* NbTi on amorphous HfO2 with 7 O/nm² between them: ML-r2SCAN meta-GGA (remark: a learned potential made the glass) unrelaxed work of separation 3.28 J/m²
* crystalline PtN gate electrode on amorphous HfO₂, with 2 interfacial O atoms per nm²: ML-r2SCAN meta-GGA (remark: a learned potential made the glass) unrelaxed work of separation 2.50 J/m²
* crystalline Ti₃ScN₄ gate electrode on amorphous ZrO₂, with 4.5 interfacial O atoms per nm²: ML-r2SCAN meta-GGA (remark: a learned potential made the glass) unrelaxed work of separation 5.03 J/m²
* SnZr on amorphous HfO2: ML-r2SCAN meta-GGA (remark: a learned potential made the glass) unrelaxed work of separation 1.64 J/m²
* Mo₃Sc gate electrode on amorphous Al₂O₃: ML-r2SCAN meta-GGA (remark: a learned potential made the glass) unrelaxed work of separation 3.25 J/m²
* AuHf gate electrode on amorphous SiO₂: ML-r2SCAN meta-GGA (remark: a learned potential made the glass) unrelaxed work of separation 1.50 J/m²
* Ni₃Ga gate electrode on amorphous HfO₂: ML-r2SCAN meta-GGA (remark: a learned potential made the glass) unrelaxed work of separation 1.53 J/m²
* crystalline YAlN2 on amorphous ZrO2 with 2 O/nm² between them: ML-r2SCAN meta-GGA (remark: a learned potential made the glass) unrelaxed work of separation 4.08 J/m²